According to ML-DFT (r2SCAN), tetragonal Al₁₆Ni₃IrC₁₂ (P4/mmm, #123) has a compressional wave velocity of 8.65 km/s.
At the ML-r2SCAN+U level, monoclinic Pb₂V₅O₁₂ (P2/c, #13) shows a compressional wave velocity of 4.47 km/s.
At the ML-DFT (r2SCAN) level, monoclinic Ca₅TaAg₃Au₂ (P2₁/m, #11) shows a compressional wave velocity of 3.37 km/s.
According to ML-r2SCAN+U, monoclinic K₂Na₃FeO₄ (P2₁/c, #14) has a compressional wave velocity of 5.44 km/s.
At the ML-DFT (r2SCAN) level, orthorhombic La₃Mg₆TlRu₃ (Cmcm, #63) shows a compressional wave velocity of 3.95 km/s.
According to ML-DFT (r2SCAN), monoclinic ZrCuP₂ (Cm, #8) has a compressional wave velocity of 6.19 km/s.
At the ML-DFT (r2SCAN) level, cubic TiCoRuZn (F-43m, #216) shows a compressional wave velocity of 5.69 km/s.
At the ML-DFT (r2SCAN) level, orthorhombic U₃ScS₄ (Cmmm, #65) shows a compressional wave velocity of 4.32 km/s.
According to ML-DFT (r2SCAN), triclinic Zr₁₂RhIn₃ (P-1, #2) has a compressional wave velocity of 4.64 km/s.
According to ML-DFT (r2SCAN), monoclinic Sc₂Pd₃Ni₂ (C2/m, #12) has a compressional wave velocity of 5.08 km/s.
At the ML-r2SCAN+rVV10 level, monoclinic VGeSe₃ (P2₁/m, #11) shows a compressional wave velocity of 3.47 km/s.
At the ML-DFT (r2SCAN) level, orthorhombic GdPdCr (Pnma, #62) shows a compressional wave velocity of 3.83 km/s.